Al$_{2}$MoTi$_{5}$ (113) [P-4m2] was studied in ML-DFT (LDA), where its surface formation energy equals 2.3 J/m^2. Within ML-DFT-r2SCAN, As$_{3}$Cs$_{2}$LiO$_{9}$ (101) [P1] is found to have a surface formation energy of 0.2 J/m^2.